Surrogate-model predictions

rhombohedral HgIn (01-12) on a rhombohedral MgCO3 (10-14) substrate
functional: ML-r2SCAN+rVV10
remark: this method failed a lab check: work of separation
separation work: 0.38 J/m2

hexagonal Ti3SiC2 (0001) on a cubic HoHg (100) substrate
functional: ML-r2SCAN+rVV10
separation work: 3.59 J/m2

cubic ScNi2 (110) on a cubic Mo3Ge (100) substrate
functional: ML-r2SCAN+rVV10
separation work: 4.38 J/m2

I4/mmm K2HgO2(001) on I41/a CaZnF4(001)
functional: ML-r2SCAN+rVV10
separation work: 0.44 J/m2

tetragonal CuGaS2 (110) on a hexagonal LiO (11-20) substrate
functional: ML-r2SCAN+rVV10
separation work: 0.85 J/m2

Pm-3m FeNi3(110) on P42/mnm MgH2(100)
functional: ML-r2SCAN+rVV10
remark: this method failed a lab check: work of separation
separation work: 2.47 J/m2

I41md NbAs(001) on Pm-3m Ti3InN(111)
functional: ML-r2SCAN+rVV10
separation work: 3.81 J/m2

cubic TiIr3 (110) on a tetragonal Zr3GeO8 (001) substrate
functional: ML-r2SCAN+rVV10
remark: this method failed a lab check: work of separation
separation work: 2.22 J/m2

hexagonal Hf2S (0001) on a tetragonal Zr2Ni (110) substrate
functional: ML-r2SCAN+rVV10
separation work: 3.61 J/m2

orthorhombic Zn2SnO4 (001) [spinel (100)] on a tetragonal BaHCl (001) substrate
functional: ML-r2SCAN+rVV10
separation work: 0.62 J/m2

hexagonal TaS2 (0001) on a cubic ZrIr3 (111) substrate
functional: ML-r2SCAN+rVV10
separation work: 2.58 J/m2

cubic TiCoSb (110) on a cubic Na2Se (110) substrate
functional: ML-r2SCAN+rVV10
separation work: 0.93 J/m2

hexagonal Nb3Se4 (10-10) on a rhombohedral Y2C (10-14) substrate
functional: ML-r2SCAN+rVV10
separation work: 1.43 J/m2

F-43m HoNiSb(110) on P21/m ZrS3(001)
functional: ML-r2SCAN+rVV10
separation work: 1.24 J/m2

orthorhombic Hf3AlN (001) on a cubic HfC (100) substrate
functional: ML-r2SCAN+rVV10
separation work: 2.93 J/m2

TiN(001) on ZnF2(110) (rutile structure)
functional: ML-r2SCAN+rVV10
remark: this method failed a lab check: a work of adhesion's change between two substrates
ideal work of separation (W_sep): 1.05 J/m2